Neural-network predictions for known or invented materials (not simulated directly):

Crystal	Symmetry	Theory	Volume [Å3/atom]
YBiTe3	R3c	ML-HSE06	36
AmTiSbO6	P312	ML-HSE06	13
Hf6Si9NiIr2	R-3m	ML-PBEsol	15
V6Ru2H	Fm-3m	ML-r2SCAN	12
NiGeP2O6	P21/c	ML-r2SCAN+U	12
EuHg	Pm-3m	ML-r2SCAN	29
YPdSi3	P2/m	ML-r2SCAN	18
WHg7Tl16S16	Cm	ML-r2SCAN+rVV10	29